Machine-learning estimates, not calculations

tetragonal SrTiO3, Re_Sr-Zr_Ti pair by estimated HSE06 (remark: shallow levels aren't counted) -> +3/+2 charge-state transition energy above the VBM 1.8 eV
wurtzite AlN (P63mc), Li at a site normally held by Al directly beside the Co interstitial by ML-HSE06 (remark: shallow levels aren't counted) -> +1/0 level relative to the VBM 1.51 eV
wurtzite GaN (P63mc), O on N's site next to interstitial Li by ML-estimated HSE06 (remark: shallow levels aren't counted) -> +2/0 level relative to the VBM 3.09 eV
diamond (C), nearest-neighbour pair of an extra F atom between lattice sites and the Si-on-C substitution by ML-estimated HSE06 (remark: shallow levels aren't counted) -> ε(0/-1) above the valence band maximum 0.77 eV